# Predictions of a model fitted to DFT for materials that may not exist

monoclinic silver phosphide Ag2P7 (C2/m)
functional: ML-LAK
formation energy per atom: -0.05 eV atom⁻¹

orthorhombic intermetallic YFe2CuAl4 (Cmmm)
functional: ML-DFT (r2SCAN)
formation energy per atom: -0.33 eV atom⁻¹

triclinic Nb3VO6(SO4)4 (P1)
functional: ML-r²SCAN+rVV10
formation energy per atom: -2.05 eV atom⁻¹

BaTiO2(O2) (Pna21)
functional: ML-DFT (r2SCAN)
formation energy per atom: -2.75 eV atom⁻¹

tetragonal magnesium indium gallium nitride Mg3In3Ga6N11 (I-4)
functional: ML-optB86b-vdW
formation energy per atom: -0.52 eV atom⁻¹

Mg4Ti4Cu5Si4Pd (I-4m2)
functional: ML-DFT (r2SCAN)
formation energy per atom: -0.40 eV atom⁻¹

CoRh4Ge2 (I4/mmm)
functional: ML-DFT (r2SCAN)
formation energy per atom: -0.30 eV atom⁻¹

monoclinic CdSiO3 (C2)
functional: ML-PBE0
formation energy per atom: -2.23 eV atom⁻¹